{"formula": "melt-quenched amorphous H18La56N26 (density 2.495 g/cm³)", "xc": "ML-r2SCAN+rVV10", "remark": "a learned potential made the glass", "Young's modulus [GPa]": 65}
{"formula": "tetragonal Sc2Ir4GaAl", "sg": "P4/mmm, #123", "xc": "ML-DFT-r2SCAN", "plasma frequency [eV]": 2.15}
{"formula": "monoclinic Mn2PdO6", "sg": "C2/m, #12", "case": "absolute temperature 300 K", "xc": "ML-DFT-r2SCAN", "isotopically pure lattice thermal conductivity [W/(m K)]": 103}
{"formula": "amorphous Zr61Hf34Lu5 oxide", "xc": "ML-r2SCAN with HSE06's shift", "remark": "a learned potential made the glass; this method failed a lab check", "predicted Tauc gap [eV]": 5.16}
{"formula": "monoclinic Ac2CuRh3O8", "sg": "Cm, #8", "xc": "ML-DFT-r2SCAN", "remark": "without LO-TO splitting", "highest zone-center phonon [cm-1]": 617}
{"formula": "CrB (021)/cubic ZnS (110) interface", "xc": "ML-r2SCAN+rVV10 with HSE06 band edges", "remark": "this method failed a lab check", "electron barrier [eV]": 1.12}
{"formula": "Ta6W5Ru", "sg": "Immm", "xc": "ML-r2SCAN+rVV10", "bulk modulus [GPa]": 269}
{"formula": "SrSnO3/PbZr0.5Ti0.5O3 on Ba0.5Pb0.5HfO3(001)", "xc": "an ML model of a dielectric-dependent hybrid + SOC", "remark": "this method failed a lab check", "hole barrier from the first layer into the second [eV]": -1.39}